Calculated results with some random noise added

| crystal | space group | system | theory | result |
|---|---|---|---|---|
| α-GaN | - | phosphorus on the nitrogen site paired with interstitial gallium (P$_\text{N}$–Ga$_\text{i}$) | approximate HSE06 | binding energy of the complex for P$_\text{N}^{×}$ + Ga$_\text{i}^{•}$ → (P$_\text{N}$-Ga$_\text{i}$)$^{•}$ (positive means attraction) 0.84 eV |
| monoclinic HfO$_2$ | P2$_1$/c, monoclinic | aluminum on the hafnium site paired with barium on the hafnium site (AlHf–BaHf) | approximate HSE06 | binding energy of the complex for Al$_\text{Hf}$′ + Ba$_\text{Hf}$′′ → (Al$_\text{Hf}$-Ba$_\text{Hf}$)′′′ (positive means attraction) 0.36 eV |